formula, space group, case, functional, remark, result
In0.5Al0.0625Ga0.4375As/In0.3125Al0.6875As on InAs0.25P0.75(001), -, -, ML-HSE06 + SOC, this method failed a lab check, electron barrier from the first layer into the second 0.72 eV
cubic Cr, No. 217, Sr as a dilute alloying solute, ML-r²SCAN, -, heat of solution from its element 5.42 eV
triclinic ordered Mg0.5Cd0.5As4, No. 2, -, ML-r2SCAN+rVV10, -, shear modulus 25.9 GPa
"a-TiO2–SrO–SiO2 (44 mol% TiO2, 33 mol% SrO, 23 mol% SiO2)", -, -, ML-r²SCAN, a learned potential made the glass, predicted gap with tail states 3.35 eV
orthorhombic Cd3Se4, No. 21, -, ML-r2SCAN+rVV10, -, bulk modulus 44.1 GPa
tetragonal HfTiMoCo, No. 99, -, ML-r²SCAN, -, plasma frequency 4.62 eV
"interface of InP with GaSb0.5625As0.4375, strained to GaAs (001)", -, -, ML-HSE06 + SOC, this method failed a lab check, electron barrier from the first layer into the second 0.34 eV
YNi3 deposited on BAs (110), -, -, ML-r2SCAN with HSE06 band edges, this method failed a lab check, electron barrier 1.45 eV
orthorhombic Ag2InCl5, No. 62, -, ML-r²SCAN, -, hole mass 3.9 m_e
orthorhombic CaSeNi2, No. 38, -, ML-r²SCAN, -, predicted band gap 0.00 eV
amorphous Co76Na16Ni4Ca4 alloy (at.%), -, -, ML-r²SCAN, a learned potential made the glass, formation energy 0.21 eV/atom
orthorhombic Ca3K3Sn, No. 63, -, ML-r²SCAN, -, predicted band gap 0.00 eV
Mo3Ge deposited on AlN (0001), -, -, ML-r²SCAN, -, interface energy 2.55 J/m²
In0.3125Ga0.6875As0.75P0.25/In0.0625Al0.9375P on GaAs(001), -, -, ML-HSE06 + SOC, this method failed a lab check, electron barrier from the first layer into the second -0.10 eV
LaScO3/BaZr0.5Sn0.5O3 on BaGeO3(001), -, -, an ML model of a dielectric-dependent hybrid + SOC, this method failed a lab check, hole barrier from the first layer into the second 0.61 eV
triclinic K4LiV5O15, No. 2, -, ML-r2SCANh, without LO-TO splitting, highest zone-center phonon 1031 cm-1
triclinic Ge15H9BrIr2O3S, No. 2, -, ML-r2SCAN+rVV10, -, predicted band gap 1.35 eV
"interface of β-Al1.25In0.25Ga0.5O3 with β-In0.25Al0.75GaO3, strained to β-Ga2O3 (010)", -, -, an ML model of a dielectric-dependent hybrid + SOC, this method failed a lab check, hole barrier from the first layer into the second -0.16 eV
ErBi deposited on AlN (0001), -, -, ML-r2SCAN with HSE06 band edges, this method failed a lab check; 4f levels left out, electron barrier 2.27 eV
monoclinic Sc6P2S, No. 14, -, ML-r²SCAN, -, bulk modulus 86 GPa
Ce(001) on Ga2O3(100) (β-gallia structure), -, -, ML-r2SCAN+rVV10 with HSE06 band edges, -, electron barrier -0.05 eV
triclinic CoCuSi2Ni2Rh2, No. 1, -, ML-r²SCAN, -, plasma frequency 3.02 eV
"interface of Ge0.90625Si0.09375 with Ga0.875Al0.125As, strained to Si (110)", -, -, ML-HSE06 + SOC, this method failed a lab check, hole barrier from the first layer into the second 0.59 eV
a-Sn6As16Sb49Te29 (at.%), -, -, ML-r2SCAN+rVV10, a learned potential made the glass, formation energy 0.06 eV/atom